Surrogate-model predictions

monoclinic Pt3Si(11-1)/trigonal GaPO4(10-10) was studied in estimated r²SCAN+rVV10 (remark: this method failed a lab check: work of separation), where its work of separation equals 0.74 J m-2.
Within estimated r²SCAN+rVV10, tetragonal Mn3Ga(001)/tetragonal YSi2(101) is found to have a work of separation of 2.97 J m-2.
Within estimated r²SCAN+rVV10, orthorhombic RuB2(001)/CsCl-type LiTl(111) is found to have a work of separation of 2.37 J m-2.
Within estimated r²SCAN+rVV10, tetragonal NbPd3(101)/hexagonal MoS2(0001) (remark: this method failed a lab check: work of separation) is found to have a work of separation of 1.78 J m-2.
rhombohedral InSe(0001)/SnSe(100) (Pnma) was studied in estimated r²SCAN+rVV10, where its work of separation equals 0.27 J m-2.
Within estimated r²SCAN+rVV10, P63/mmc Zr(0001) on Pm-3m Fe4N(111) is found to have a work of separation of 4.75 J m-2.
Within estimated r²SCAN+rVV10, P-3m1 ZrTe2(0001) on I4/mmm WSi2(110) is found to have a work of separation of 0.93 J m-2.